Wherever a method is named below, the value is a machine-learned estimate of what it would give, not a calculation or measurement. Some random noise has been added.

Note that the surrogate HSE06 pair binding energy for neutral pair from neutral constituents (energy cost of separating the pair) for a phosphorus-for-selenium substitution paired with silver in an interstitial position in zinc-blende ZnSe is 2.17 eV.
Property: pair dissociation energy (energy needed to split the neutral pair into isolated neutral defects); system: the 1NN complex of an added iron atom on top of the layer with an added zirconium atom on top of the layer in monolayer WSe₂; surrogate HSE06 value: about 2.13 eV.
With the surrogate HSE06 functional, the pair binding energy for neutral pair from neutral constituents (energy cost of separating the pair) for Li on Si's site next to N on C's site in 4H-SiC (P63mc) works out to about 3.8 eV.
With exchange and correlation described by surrogate HSE06, the E_bind for neutral defects (> 0 is attractive) for Te on O's site next to interstitial Sc in ceria (CeO2) (Fm-3m) is about -0.28 eV.
For the complex formed by molybdenum-site gold and sulfur-site selenium in 2H-MoS2 (P63/mmc, No. 194), we find the surrogate HSE06 binding energy (positive if they attract) (between neutral defects) to be 0.2 eV.
